{"formula": "ZrSc2NbFe20", "sg": "I4/mmm", "xc": "ML-DFT-r2SCAN", "resistivity–mean free path product (ρλ) [×10⁻¹⁶ Ω m²]": 19.3}
{"formula": "Mg3Sn6Ga", "sg": "P21/m", "xc": "ML-DFT-r2SCAN", "resistivity–mean free path product (ρλ) [×10⁻¹⁶ Ω m²]": 15.6}
{"formula": "Ta6Fe5Ni", "sg": "Immm", "xc": "ML-DFT-r2SCAN", "resistivity–mean free path product (ρλ) [×10⁻¹⁶ Ω m²]": 11.8}
{"formula": "Cr3SF2", "sg": "I4/mmm", "xc": "ML-DFT-r2SCAN", "resistivity–mean free path product (ρλ) [×10⁻¹⁶ Ω m²]": 24.2}
{"formula": "RhPt4Au", "sg": "P4/mmm", "xc": "ML-DFT-r2SCAN", "resistivity–mean free path product (ρλ) [×10⁻¹⁶ Ω m²]": 6.8}
{"formula": "YCo2PtN", "sg": "P4/mmm", "xc": "ML-DFT-r2SCAN", "resistivity–mean free path product (ρλ) [×10⁻¹⁶ Ω m²]": 28.0}
{"formula": "Y8P3NO4", "sg": "R-3m", "xc": "ML-DFT-r2SCAN", "resistivity–mean free path product (ρλ) [×10⁻¹⁶ Ω m²]": 21.0}
{"formula": "CaTi2MgZn4", "sg": "R-3m", "xc": "ML-DFT-r2SCAN", "resistivity–mean free path product (ρλ) [×10⁻¹⁶ Ω m²]": 23.3}
{"formula": "Ca4DySn5Te9", "sg": "P-1", "xc": "ML-r²SCAN+rVV10", "resistivity–mean free path product (ρλ) [×10⁻¹⁶ Ω m²]": 68}
{"formula": "In2Ni2RhAu", "sg": "I-4m2", "xc": "ML-DFT-r2SCAN", "resistivity–mean free path product (ρλ) [×10⁻¹⁶ Ω m²]": 14.2}
{"formula": "La3In11BOs3", "sg": "P-42m", "xc": "ML-DFT-r2SCAN", "resistivity–mean free path product (ρλ) [×10⁻¹⁶ Ω m²]": 40.5}
{"formula": "Sc2Rh7Au7", "sg": "Fm-3m", "xc": "ML-DFT-r2SCAN", "resistivity–mean free path product (ρλ) [×10⁻¹⁶ Ω m²]": 12.8}
{"formula": "MgPd3Ga2", "sg": "P63/mmc", "xc": "ML-DFT-r2SCAN", "resistivity–mean free path product (ρλ) [×10⁻¹⁶ Ω m²]": 12.3}
{"formula": "CaAu3As2", "sg": "C2/m", "xc": "ML-DFT-r2SCAN", "resistivity–mean free path product (ρλ) [×10⁻¹⁶ Ω m²]": 36.0}
{"formula": "Y5NiAsPd", "sg": "R3m", "xc": "ML-DFT-r2SCAN", "resistivity–mean free path product (ρλ) [×10⁻¹⁶ Ω m²]": 37.2}
{"formula": "Sr10Y4O3", "sg": "I4/mmm", "xc": "ML-r²SCAN+rVV10", "resistivity–mean free path product (ρλ) [×10⁻¹⁶ Ω m²]": 47.8}
{"formula": "TiFe2S6", "sg": "C2/m", "xc": "ML-r²SCAN+rVV10", "resistivity–mean free path product (ρλ) [×10⁻¹⁶ Ω m²]": 68}
{"formula": "Ba7LaAg4Pt4", "sg": "R3m", "xc": "ML-r²SCAN+rVV10", "resistivity–mean free path product (ρλ) [×10⁻¹⁶ Ω m²]": 38.9}
{"formula": "Ba2RuIrV2", "sg": "P-4m2", "xc": "ML-r²SCAN+rVV10", "resistivity–mean free path product (ρλ) [×10⁻¹⁶ Ω m²]": 31.4}
{"formula": "Ba6IrPdPt2", "sg": "R3", "xc": "ML-DFT-r2SCAN", "resistivity–mean free path product (ρλ) [×10⁻¹⁶ Ω m²]": 37.7}
{"formula": "Ba8Zn6In4Ag6Pt3", "sg": "Pmm2", "xc": "ML-DFT-r2SCAN", "resistivity–mean free path product (ρλ) [×10⁻¹⁶ Ω m²]": 27.5}
{"formula": "Y3ZnN", "sg": "Imma", "xc": "ML-DFT-r2SCAN", "resistivity–mean free path product (ρλ) [×10⁻¹⁶ Ω m²]": 155}
{"formula": "MnPt5Ag2", "sg": "I4/mmm", "xc": "ML-DFT-r2SCAN", "resistivity–mean free path product (ρλ) [×10⁻¹⁶ Ω m²]": 12.5}
{"formula": "SrLiTeO6", "sg": "P-31c", "xc": "ML-DFT-r2SCAN", "resistivity–mean free path product (ρλ) [×10⁻¹⁶ Ω m²]": 74}
{"formula": "InRuB4", "sg": "Pbam", "xc": "ML-DFT-r2SCAN", "resistivity–mean free path product (ρλ) [×10⁻¹⁶ Ω m²]": 26.9}
{"formula": "PdCoTe6", "sg": "R-3", "xc": "ML-r²SCAN+rVV10", "resistivity–mean free path product (ρλ) [×10⁻¹⁶ Ω m²]": 19.9}
{"formula": "Ti3Mo2Pd", "sg": "P4/mmm", "xc": "ML-DFT-r2SCAN", "resistivity–mean free path product (ρλ) [×10⁻¹⁶ Ω m²]": 8.7}
{"formula": "La2Rh3Pt", "sg": "R-3m", "xc": "ML-DFT-r2SCAN", "resistivity–mean free path product (ρλ) [×10⁻¹⁶ Ω m²]": 17.2}
{"formula": "Rh4GeSb3", "sg": "Pm", "xc": "ML-DFT-r2SCAN", "resistivity–mean free path product (ρλ) [×10⁻¹⁶ Ω m²]": 22.8}
{"formula": "Ca6Mg5Sc6Co4Ag3", "sg": "Fm-3m", "xc": "ML-DFT-r2SCAN", "resistivity–mean free path product (ρλ) [×10⁻¹⁶ Ω m²]": 31.6}
{"formula": "La2Ni6Ga", "sg": "C2/m", "xc": "ML-DFT-r2SCAN", "resistivity–mean free path product (ρλ) [×10⁻¹⁶ Ω m²]": 19.6}
{"formula": "Co3Ru5", "sg": "Cmmm", "xc": "ML-DFT-r2SCAN", "resistivity–mean free path product (ρλ) [×10⁻¹⁶ Ω m²]": 8.8}